crystal	symmetry	system	functional	remark	result
Ta3Bi on amorphous HfSiO4	-	-	ML-r2SCAN	a learned potential made the glass; this method failed a lab check	effective workfunction Φ_eff 4.4 eV
GdIn3O6	No. 73	In_i center, in the growth limit that most favours this defect	ML-r2SCAN with HSE06 band edges	further charges may be stable	formation energy with the Fermi level at midgap 0.4 eV
Al2AsP	P-4m2	Co on As's site	ML-r2SCAN with HSE06 band edges	further charges may be stable	(0/−) CTL above the VBM 0.8 eV
CsK(ClO4)2	No. 11	-	ML-r2SCAN	-	estimated band gap 6.8 eV